- amorphous Fe0.62Ge0.2Ni0.18: ML-r2SCAN (remark: a learned potential made the glass; the modulus is about 15% above a fully relaxed glass's) Young's modulus E 126 GPa